Values estimated by a neural network for real and hypothetical materials (not first-principles results)

VNaO3 (C2/c); ML-r2SCAN; mean electron effective mass 10.6 m_e
NiAs2F12 (P-1); ML-r²SCAN+U+rVV10; mean electron effective mass 6.1 m_e
NiFe2SrBaP4O16 (Cmcm); ML-r²SCAN+U; mean electron effective mass 28 m_e
CaSr3O4 (Cmmm); ML-r2SCAN; mean electron effective mass 0.53 m_e